# Learned estimates of DFT results for materials that may not exist (not simulated directly)

La$_{2}$RhGa$_{3}$ (P6/mmm) was studied in ML-r²SCAN, where its bulk resistivity at room temperature equals 77 μΩ·cm.
the ScCo$_{2}$RhB (001) surface (P4/mmm) was studied in ML-r²SCAN, where its work function equals 3.9 eV.
the Cd$_{2}$BeO$_{3}$ (100) surface (I$\bar{4}$) (from the bulk band edges) was studied in ML-r²SCAN, where its ionization potential (IP) equals 5.9 eV.
Within ML-r²SCAN, ScZrPd$_{2}$ (P4/mmm) is found to have a Drude plasma frequency of 5.6 eV.
Tc in Cu at 850 K was studied in ML-r²SCAN, where its Gibbs free energy of grain boundary segregation equals -0.3 eV.
Within ML-r²SCAN, largely disordered Ta3Ca on amorphous HfO2 with 7 O/nm² between them (remark: a learned potential made the glass; this method failed a lab check) is found to have a WF_eff of 3.4 eV.
Within ML-HSE, Cs$_{4}$Rb$_{2}$Ce$_{3}$B$_{6}$O$_{18}$ (P$\bar{1}$) is found to have an estimated band gap of 3.3 eV.
Mg$_{3}$Sc$_{2}$Nb$_{2}$Zn$_{2}$Co$_{3}$ (P$\bar{3}$m1) was studied in ML-r²SCAN, where its formation energy per atom equals -0.1 eV atom⁻¹.
Within ML-r²SCAN, crystalline IrZrN$_{2}$ in contact with a-Al$_{2}$O$_{3}$, interfacial oxygen 4.5 nm⁻² (remark: a learned potential made the glass; this method failed a lab check) is found to have a WF_eff of 4.9 eV.
Within ML-r2SCAN+rVV10, the (30-31) surface of Sr3In12Bi7 (P-6) is found to have a work function of 3.9 eV.
Within ML-r²SCAN, the Zr$_{4}$N$_{2}$TeO (0001) surface (P$\bar{6}$m2) is found to have a surface energy σ of 0.8 J/m^2.
Cr and Si on each other's sites in ReCrSi2 (Pbam) (charge: 0) was studied in ML-r²SCAN, where its defect formation energy E$_{form}$ of a closely spaced antisite pair equals 1.9 eV.
cubic TiN(100) on a rhombohedral RbLaO$_{2}$(10$\bar{1}$1) substrate was studied in ML-r2SCAN+rVV10 (remark: this method failed a lab check), where its work of separation equals 0.6 J/m^2.
Within ML-r²SCAN, Zr2N (P-31m) is found to have a modulus of rigidity (G) of 98 GPa.
the MoP$_{2}$S$_{2}$ (10$\bar{1}$0) surface (P6$_{3}$/mmc) (from the bulk band edges) was studied in ML-r2SCAN+rVV10, where its ionization potential (IP) equals 5.1 eV.
amorphous Si68La26Al6 oxynitride with 31% N was studied in ML-r²SCAN (remark: a learned potential made the glass), where its estimated band gap including tail states equals 3.3 eV.
Within ML-r2SCAN+rVV10, amorphous Hf42Fe42Al16 oxide (remark: a learned potential made the glass) is found to have a material density of 7.1 g/cm^3.
Within ML-r2SCAN+rVV10, C$_{7}$H$_{7}$Cl$_{2}$N (P2$_{1}$/c) is found to have a conduction-band effective mass of 5 mₑ.
orthorhombic BaAu$_{2}$P$_{4}$(001) on an orthorhombic CaSc$_{2}$O$_{4}$(100) substrate was studied in ML-r2SCAN+rVV10 (remark: this method failed a lab check), where its work of separation equals 1.0 J/m^2.
Within ML-r²SCAN, YCu$_{2}$Sb$_{2}$ (P4/nmm) is found to have a formation energy per atom of -0.4 eV atom⁻¹.
the LaAl$_{0.25}$Y$_{0.75}$O$_{3}$/BaSn$_{0.75}$Ge$_{0.25}$O$_{3}$ interface, strained to La$_{0.5}$Bi$_{0.5}$LuO$_{3}$ (001) was studied in an ML model of a dielectric-dependent hybrid+SOC (remark: this method failed a lab check), where its valence band offset (LaAl$_{0.25}$Y$_{0.75}$O$_{3}$ relative to BaSn$_{0.75}$Ge$_{0.25}$O$_{3}$) equals 0.3 eV.
NbCoNiRh (Pmmm) was studied in ML-r²SCAN, where its formation energy per atom equals -0.3 eV atom⁻¹.
a-Al$_{23}$Si$_{7.8}$Mg$_{5.5}$Ti$_{2.7}$O$_{61}$ was studied in ML-r²SCAN (remark: a learned potential made the glass), where its per-atom formation energy equals -3.1 eV atom⁻¹.
Within ML-HSE06+SOC, the Hg$_{0.375}$Zn$_{0.625}$Te/GaSb interface, strained to GaSb (001) (remark: this method failed a lab check) is found to have a valence band offset (Hg$_{0.375}$Zn$_{0.625}$Te relative to GaSb) of -0.4 eV.
Within ML-r2SCAN+rVV10, a-La$_{28}$Al$_{13.8}$O$_{49.5}$N$_{8.7}$ (remark: a learned potential made the glass) is found to have a Young's modulus E of 87 GPa.
Within ML-r²SCAN, Cs$_{2}$K$_{3}$Sc$_{5}$Se$_{10}$ (R$\bar{3}$m) (remark: without LO-TO splitting) is found to have a maximum zone-center phonon frequency (no LO-TO splitting) of 290 1/cm.
ZrNb$_{3}$Zn$_{2}$C$_{2}$ (Cm) was studied in ML-r²SCAN, where its modulus of rigidity (G) equals 86 GPa.
Within ML-r2SCANh, BaZn$_{3}$HfN$_{4}$ (Cm) is found to have a high-frequency relative permittivity of 6.1.
the In$_{0.0625}$Ga$_{0.9375}$As/GaAs interface, strained to In$_{0.375}$Ga$_{0.625}$As (001) was studied in ML-HSE06+SOC (remark: this method failed a lab check), where its valence band offset (In$_{0.0625}$Ga$_{0.9375}$As relative to GaAs) equals 0.0 eV.
a-Ti$_{18.6}$Pb$_{10.8}$Nb$_{6.5}$O$_{64.2}$ was studied in ML-r2SCAN+rVV10 (remark: a learned potential made the glass), where its material density equals 5.6 g/cm^3.
Within ML-HSE06+SOC, the Ge$_{0.96875}$Sn$_{0.03125}$/In$_{0.125}$Al$_{0.875}$As$_{0.4375}$P$_{0.5625}$ interface, strained to GaAs (001) (remark: this method failed a lab check) is found to have a valence band offset (Ge$_{0.96875}$Sn$_{0.03125}$ relative to In$_{0.125}$Al$_{0.875}$As$_{0.4375}$P$_{0.5625}$) of 1.4 eV.
Within ML-r²SCAN, Cs$_{3}$PbCd$_{2}$F$_{9}$ (P$\bar{3}$m1) is found to have a conduction-band effective mass of 0.6 mₑ.